ML-r2SCAN predicts that amorphous Hf50La50 oxynitride with 10% N (remark: a learned potential made the glass) has a static dielectric constant of 23.1.
ML-r2SCAN predicts that amorphous Al0.32Sr0.3P0.21Hf0.17O1.65 (remark: a learned potential made the glass) has a static dielectric constant of 9.7.
ML-r2SCAN gives amorphous Te0.8Ti0.13B0.07Ox (remark: a learned potential made the glass) a static dielectric constant of 22.6.
ML-r2SCAN gives amorphous W64Mo19B17 oxide (remark: a learned potential made the glass) a static dielectric constant of 10.4.
ML-r2SCAN gives amorphous Hf0.62Ca0.21K0.17O1.54 (remark: a learned potential made the glass) a static dielectric constant of 15.1.
ML-r2SCAN predicts that amorphous Zn7Se58Te35 (remark: a learned potential made the glass) has a static dielectric constant of 20.6.
ML-r2SCAN gives amorphous Si0.42Se0.39Ge0.19 (remark: a learned potential made the glass) a static dielectric constant of 11.7.
ML-r2SCAN gives amorphous InGaZnOx (In:Ga:Zn = 74:20:6) (remark: a learned potential made the glass) a static dielectric constant of 15.3.
ML-r2SCAN predicts that amorphous Bi0.59Ca0.41O1.3 (remark: a learned potential made the glass) has a static dielectric constant of 18.3.
ML-r2SCAN predicts that amorphous Ge64Ta36 oxide (remark: a learned potential made the glass) has a static dielectric constant of 9.7.
ML-r2SCAN predicts that amorphous Ca0.78Zr0.18Ga0.04Ox (remark: a learned potential made the glass) has a static dielectric constant of 15.3.
ML-r2SCAN gives amorphous silicon aluminum yttrium boron oxynitride (Si0.58Al0.23Y0.15B0.04O0.804N0.658) (remark: a learned potential made the glass) a static dielectric constant of 9.2.
ML-r2SCAN predicts that amorphous Hf0.83B0.17Ox (remark: a learned potential made the glass) has a static dielectric constant of 16.7.
ML-r2SCAN gives amorphous W0.49Te0.32Ti0.19O2.49 (remark: a learned potential made the glass) a static dielectric constant of 18.2.
ML-r2SCAN predicts that amorphous Ge0.41Se0.3As0.29 (remark: a learned potential made the glass) has a static dielectric constant of 19.2.
ML-r2SCAN gives amorphous ZnInGaOx (Zn:In:Ga = 45:35:20) (remark: a learned potential made the glass) a static dielectric constant of 13.9.
ML-r2SCAN predicts that amorphous Nb0.74Ge0.16H0.1 (mass density 2.175 g cm⁻³) (remark: a learned potential made the glass) has a static dielectric constant of 17.4.
ML-r2SCAN gives amorphous Si57Mg35Ti8 oxide (remark: a learned potential made the glass) a static dielectric constant of 6.85.
ML-r2SCAN gives amorphous Hf0.64Nb0.36O2.18 (remark: a learned potential made the glass) a static dielectric constant of 20.3.
ML-r2SCAN predicts that amorphous Si94Al6 oxynitride with 20% N (remark: a learned potential made the glass) has a static dielectric constant of 4.81.
ML-r2SCAN gives amorphous Si0.51Al0.25Li0.16Ba0.08O1.55 (remark: a learned potential made the glass) a static dielectric constant of 6.31.
ML-r2SCAN predicts that amorphous silicon boron oxynitride (Si0.71B0.29O0.928N0.618) (remark: a learned potential made the glass) has a static dielectric constant of 5.05.
ML-r2SCAN predicts that amorphous N54B23Ba13Ti10 oxide (remark: a learned potential made the glass) has a static dielectric constant of 8.7.
ML-r2SCAN predicts that amorphous Ta0.63Si0.37O2.31 (remark: a learned potential made the glass) has a static dielectric constant of 11.0.